Surrogate-model predictions

orthorhombic CuTe(001)/β-PbF<sub>2</sub>(110) junction / ML-predicted r2SCAN+rVV10 (remark: this method failed a lab check: work of separation) / work of separation W<sub>sep</sub> 0.24 J/m2
tetragonal Cu<sub>2</sub>ZnSiTe<sub>4</sub>(110)/sulvanite-type Cu<sub>3</sub>TaTe<sub>4</sub>(110) junction / ML-predicted r2SCAN+rVV10 / work of separation W<sub>sep</sub> 0.58 J/m2
cubic FeRh(100)/tetragonal TlInSe<sub>2</sub>(211) junction / ML-predicted r2SCAN+rVV10 (remark: this method failed a lab check: work of separation) / work of separation W<sub>sep</sub> 2.33 J/m2
C2/m Pt3Si(10-1) on R3c BiAlO3(11-20) / ML-predicted r2SCAN+rVV10 (remark: this method failed a lab check: work of separation) / work of separation W<sub>sep</sub> 2.23 J/m2
Im-3m Cs(110) on R-3m Sr2NI(10-14) / ML-predicted r2SCAN+rVV10 (remark: this method failed a lab check: work of separation) / work of separation W<sub>sep</sub> 0.23 J/m2
Cmmm Ta5B6(010) on R-3m MgCN2(01-12) / ML-predicted r2SCAN+rVV10 (remark: this method failed a lab check: work of separation) / work of separation W<sub>sep</sub> 1.12 J/m2
marcasite-type NiSb<sub>2</sub>(010)/tetragonal V<sub>5</sub>Si<sub>3</sub>(110) junction / ML-predicted r2SCAN+rVV10 / work of separation W<sub>sep</sub> 2.66 J/m2
tetragonal TlAlF<sub>4</sub>(001)/tetragonal K<sub>2</sub>PdCl<sub>4</sub>(001) junction / ML-predicted r2SCAN+rVV10 / work of separation W<sub>sep</sub> 0.61 J/m2
fluorite-type PtIn<sub>2</sub>(110)/hexagonal Ho(10-11) junction / ML-predicted r2SCAN+rVV10 / work of separation W<sub>sep</sub> 2.74 J/m2
Fm-3m Pt(100) on Pbca PdSe2(001) / ML-predicted r2SCAN+rVV10 (remark: this method failed a lab check: work of separation) / work of separation W<sub>sep</sub> 1.83 J/m2
cubic YMg(100)/hexagonal ZnO(11-20) junction / ML-predicted r2SCAN+rVV10 (remark: this method failed a lab check: work of separation) / work of separation W<sub>sep</sub> 3.39 J/m2
cubic Fe(110)/rhombohedral KTbS<sub>2</sub>(10-14) junction / ML-predicted r2SCAN+rVV10 (remark: this method failed a lab check: work of separation) / work of separation W<sub>sep</sub> 1.59 J/m2
hexagonal GaN(10-10)/rhombohedral NaRhO<sub>2</sub>(0001) junction / ML-predicted r2SCAN+rVV10 / work of separation W<sub>sep</sub> 1.17 J/m2
orthorhombic Cr<sub>3</sub>C<sub>2</sub>(100)/cubic ZnSe(100) junction / ML-predicted r2SCAN+rVV10 (remark: this method failed a lab check: work of separation) / work of separation W<sub>sep</sub> 2.25 J/m2
cubic La(100)/tetragonal CuBSe<sub>2</sub>(110) junction / ML-predicted r2SCAN+rVV10 (remark: this method failed a lab check: work of separation) / work of separation W<sub>sep</sub> 1.66 J/m2
tetragonal Ti<sub>5</sub>Se<sub>4</sub>(110)/cubic CdS(110) junction / ML-predicted r2SCAN+rVV10 (remark: this method failed a lab check: work of separation) / work of separation W<sub>sep</sub> 0.56 J/m2
cubic ZrRh<sub>3</sub>(100)/cubic Fe(110) junction / ML-predicted r2SCAN+rVV10 / work of separation W<sub>sep</sub> 4.66 J/m2
Pm-3m TiIr3(111) on Cmc21 Si2N2O(110) / ML-predicted r2SCAN+rVV10 (remark: this method failed a lab check: work of separation) / work of separation W<sub>sep</sub> 2.76 J/m2
film of TaB2(10-12) [P6/mmm] on K2PtCl6(100) [Fm-3m] / ML-predicted r2SCAN+rVV10 (remark: this method failed a lab check: work of separation) / work of separation W<sub>sep</sub> 0.98 J/m2
orthorhombic ScGe(010)/tetragonal WSi<sub>2</sub>(110) junction / ML-predicted r2SCAN+rVV10 / work of separation W<sub>sep</sub> 2.86 J/m2
Pm-3m ScAl3(110) on Fd-3m ZnGa2O4(110) / ML-predicted r2SCAN+rVV10 (remark: this method failed a lab check: work of separation) / work of separation W<sub>sep</sub> 2.6 J/m2
cubic SrHg(100)/hexagonal Ni<sub>3</sub>N(0001) junction / ML-predicted r2SCAN+rVV10 / work of separation W<sub>sep</sub> 3.08 J/m2
fcc Pt(110)/α-Pt<sub>2</sub>Si(112) junction / ML-predicted r2SCAN+rVV10 / work of separation W<sub>sep</sub> 4.17 J/m2
orthorhombic Ge<sub>2</sub>ON<sub>2</sub>(110)/tetragonal ThOSe(001) junction / ML-predicted r2SCAN+rVV10 / work of separation W<sub>sep</sub> 0.46 J/m2